Output of a DFT surrogate for materials that may not exist

ML-r2SCAN+rVV10 gives Tl(0001) on ZnF2(100) (rutile structure) (remark: this method failed a lab check) a work of separation of 0.33 J m-2. ML-r²SCAN predicts that the Ga2AsSb(001)–HfPd3 interface has an interface energy E_int of 0.98 J m-2.